Estimated by a model fitted to DFT

ML-predicted r²SCAN+rVV10 run on P63/mmc La(0001) on Pm-3m KMnF3(111) (remark: this method failed a lab check: work of separation) finished: work of separation = 2.32 J/m²
ML-predicted r²SCAN+rVV10 run on P4mm BaTiO3(110) on I-42m Cu2ZnGeSe4(101) finished: work of separation = 0.65 J/m²
ML-predicted r²SCAN+rVV10 run on cubic iridium(100) covered by bcc sodium(110) finished: work of separation = 2 J/m²
ML-predicted r²SCAN+rVV10 run on vanadium(110) deposited on antifluorite-structured sodium oxide (111) (remark: this method failed a lab check: a work of adhesion's change between two substrates) finished: work of separation = 0.45 J/m²
ML-predicted r²SCAN+rVV10 run on tetragonal cadmium tin arsenide (110) covered by cubic barium stannate (110) finished: work of separation = 1.28 J/m²
ML-predicted r²SCAN+rVV10 run on cubic niobium nitride (100) covered by orthorhombic cobalt monoboride (001) finished: work of separation = 3.13 J/m²
ML-predicted r²SCAN+rVV10 run on orthorhombic BaAu2P4(001) covered by cubic Laves phase NdPt2(110) (remark: this method failed a lab check: work of separation) finished: work of separation = 2.34 J/m²
ML-predicted r²SCAN+rVV10 run on tetragonal Ba2ZnN2(101) covered by fcc platinum(110) (remark: this method failed a lab check: work of separation) finished: work of separation = 2.09 J/m²
ML-predicted r²SCAN+rVV10 run on rhombohedral bismuth(01-12) covered by hcp erbium(0001) finished: work of separation = 2.26 J/m²
ML-predicted r²SCAN+rVV10 run on Pm-3m YAg(111) on F-43m BP(110) (remark: this method failed a lab check: work of separation) finished: work of separation = 2.25 J/m²
ML-predicted r²SCAN+rVV10 run on hexagonal niobium nitride (10-12) covered by hexagonal vanadium diboride (10-12) finished: work of separation = 6.61 J/m²
ML-predicted r²SCAN+rVV10 run on tetragonal lead titanate (210) covered by fcc gold(110) (remark: this method failed a lab check: work of separation) finished: work of separation = 1.04 J/m²
ML-predicted r²SCAN+rVV10 run on R-3c GaF3(10-14) on Pm-3m TlBr(110) finished: work of separation = 0.41 J/m²
ML-predicted r²SCAN+rVV10 run on rhombohedral neodymium aluminate (01-12) covered by cubic MgAg(100) (remark: this method failed a lab check: work of separation) finished: work of separation = 1.15 J/m²
ML-predicted r²SCAN+rVV10 run on Fm-3m Au(111) on P63/mmc NiAs(10-10) finished: work of separation = 1.58 J/m²
ML-predicted r²SCAN+rVV10 run on monoclinic alumina(100) covered by cubic cadmium fluoride (110) finished: work of separation = 1.23 J/m²
ML-predicted r²SCAN+rVV10 run on P4/mmm TaRu(110) on P6/mmm YbSi2(10-11) finished: work of separation = 3.31 J/m²
ML-predicted r²SCAN+rVV10 run on nickel monoaluminide (110) deposited on Ti-terminated orthorhombic perovskite-structured calcium titanate (010) (remark: this method failed a lab check: a work of adhesion's change between two substrates) finished: work of separation = 1.11 J/m²
ML-predicted r²SCAN+rVV10 run on tetragonal tungsten trioxide (001) covered by PbFCl-type lanthanum fluorosulfide (001) finished: work of separation = 0.28 J/m²
ML-predicted r²SCAN+rVV10 run on monoclinic vanadium pentoxide (001) covered by cubic hafnium oxide (111) finished: work of separation = 0.53 J/m²
ML-predicted r²SCAN+rVV10 run on cubic lithium bromide (100) covered by orthorhombic bismuth sulfide (100) finished: work of separation = 0.29 J/m²
ML-predicted r²SCAN+rVV10 run on hexagonal Ta2GaC(0001) covered by cubic YZn(111) finished: work of separation = 3.37 J/m²
ML-predicted r²SCAN+rVV10 run on Pmn21 AgCd2GaS4(100) on Cmc21 Ag2GeS3(100) finished: work of separation = 0.81 J/m²
ML-predicted r²SCAN+rVV10 run on tetragonal copper gallium sulfide (103) covered by kagome CoSn(20-21) (remark: this method failed a lab check: work of separation) finished: work of separation = 1.59 J/m²